Machine-learning estimates, not calculations

{"compound": "cubic TiIr3(111)/trigonal Ta2C(01-11)", "method": "surrogate r2SCAN+rVV10", "work of interfacial separation [J m-2]": 4.71}
{"compound": "hexagonal VP(10-10)/trigonal CaMg2Sb2(10-11)", "method": "surrogate r2SCAN+rVV10", "remark": "this method failed a lab check: work of separation", "work of interfacial separation [J m-2]": 0.72}
{"compound": "tetragonal ZrSiS(001)/hexagonal TaSi2(0001)", "method": "surrogate r2SCAN+rVV10", "work of interfacial separation [J m-2]": 1.16}
{"compound": "Pm-3m VIr3(100) on P63/mmc Lu(10-10)", "method": "surrogate r2SCAN+rVV10", "work of interfacial separation [J m-2]": 5.26}
{"compound": "cubic Laves phase ScNi2(111)/trigonal ZrTe2(0001)", "method": "surrogate r2SCAN+rVV10", "work of interfacial separation [J m-2]": 1.5}
{"compound": "P4132 Mo3Al2C(110) on Fm-3m CeO2(110)", "method": "surrogate r2SCAN+rVV10", "remark": "this method failed a lab check: work of separation", "work of interfacial separation [J m-2]": 2.25}
{"compound": "rhombohedral AgScO2(01-12)/trigonal HfSe2(0001)", "method": "surrogate r2SCAN+rVV10", "work of interfacial separation [J m-2]": 0.46}
{"compound": "hexagonal Cd(10-11)/hexagonal AuSn(0001)", "method": "surrogate r2SCAN+rVV10", "work of interfacial separation [J m-2]": 2.02}
{"compound": "α-W(110)/monoclinic Lu2WO6(001)", "method": "surrogate r2SCAN+rVV10", "remark": "this method failed a lab check: work of separation", "work of interfacial separation [J m-2]": 2.54}
{"compound": "monoclinic Ni3Sn4(100)/hexagonal Ti2GaC(0001)", "method": "surrogate r2SCAN+rVV10", "work of interfacial separation [J m-2]": 3.84}
{"compound": "hexagonal Pt2Ge(10-10)/orthorhombic CaBr2(100)", "method": "surrogate r2SCAN+rVV10", "remark": "this method failed a lab check: work of separation", "work of interfacial separation [J m-2]": 0.56}
{"compound": "AlB2-type ThNi2(10-11)/orthorhombic ZrGe2(001)", "method": "surrogate r2SCAN+rVV10", "work of interfacial separation [J m-2]": 2.6}